Machine-learning estimates for materials that may not exist.

Crystal	Space group	Method	Bulk over shear modulus
Ir2SnIn6Sc6Ba3	P-3m1	ML-r²SCAN	2.01
Ca4SnIr3	P4/mmm	ML-r²SCAN	2.24
ZrAl2Mg3O8	Cm	ML-r²SCAN	1.93
PbRhMg3F14	C2/m	ML-r²SCAN	2.12
Tm3Zr5Sb3TeS4	I-4m2	ML-r²SCAN	1.96
InIr4Ba	P4/mmm	ML-r²SCAN	2.32
TiSc3O2	Pmmn	ML-r²SCAN	1.74
Tb7Cr28GaSi10	Fmm2	ML-r²SCAN	1.159